According to ML-DFT (r2SCAN), a neutral vacant S site (VS) in Ag<sub>2</sub>Hg<sub>2</sub>SiSe<sub>3</sub>S<sub>2</sub> in Cc, no. 9 (sulfur-rich environment) has an energy of formation of 1.51 eV. According to ML-DFT (r2SCAN), LaTaCoSi in Ama2, no. 40 has an E<sub>form</sub> of -0.43 eV/atom. At the ML-r2SCAN+rVV10 with HSE06 band edges level, GeS (100) (Pnma) contacted by Al (111) (Fm-3m) (remark: this method failed a lab check) shows an electron barrier height of 0.79 eV. According to ML-hybrid DFT (HSE06), NaLiZnGeO4 in I-4 has a high-frequency relative permittivity of 2.89. At the ML-r2SCAN+rVV10 with HSE06 band edges level, the Pt<sub>3</sub>Sn (111)–La<sub>2</sub>SiO<sub>5</sub> (−101) interface shows an electron barrier height of 3.47 eV. At the ML-DFT (r2SCAN) level, the a-ZrO<sub>2</sub>/W<sub>3</sub>Ir interface, with 7 interfacial O atoms per nm² (remark: a learned potential made the glass) shows an unrelaxed work of separation of 2.68 J m⁻². According to ML-DFT (r2SCAN), a (101)-oriented Cu<sub>4</sub>NiSe<sub>4</sub> surface in I-42m, no. 121 has a work function φ of 5.42 eV. According to ML-DFT (r2SCAN), LaVOSe<sub>2</sub> in C2/m, no. 12 has a plasma energy of 0.48 eV. At the ML-r2SCAN+rVV10 level, the Fe (110)–Mo<sub>2</sub>N (001) interface (remark: this method failed a lab check) shows a work of separation (WoS) of 3.91 J m⁻². According to ML-r2SCAN+U, Sr3MnSb2O12 in Pna21 has a predicted energy band gap of 0.83 eV. According to ML-DFT (r2SCAN), the (001) surface of ZrTiO4 in C2/m has an IP of 7.13 eV. According to ML-r2SCAN+rVV10, CsRbZnTe2 in P42/mcm has a shear modulus of elasticity of 8.2 GPa. According to ML-DFT (r2SCAN), La<sub>3</sub>Zn<sub>5</sub>Fe<sub>8</sub>Rh<sub>18</sub> in P2/m, no. 10 has a shear modulus of elasticity of 68 GPa. At the ML-DFT (r2SCAN) level, the PdCu<sub>3</sub>/AlAs (001) interface shows a specific interface energy γ<sub>i</sub> of 0.68 J m⁻². According to ML-HSE06 + spin-orbit coupling, AlAs0.625P0.375/Ge on GaP(001) (remark: this method failed a lab check) has a band offset CBM(Ge) − CBM(AlAs<sub>0.625</sub>P<sub>0.375</sub>) of 0.35 eV. At the ML-DFT (r2SCAN) level, a (110)-oriented Tl<sub>2</sub>KInBr<sub>6</sub> surface in Fm-3m, no. 225 shows an IP of 6.73 eV.